Formula & Symmetry & Theory & Result \\
\hline
WNi$_2$Pt & Pnma, No. 62 & ML-r2SCAN meta-GGA & average interband ε₂ between 800 and 2500 nm 38.3 \\
Li$_2$TaOF$_5$ & Cm, No. 8 & ML-r2SCAN + spin-orbit coupling & VB spin splitting 1.56 meV \\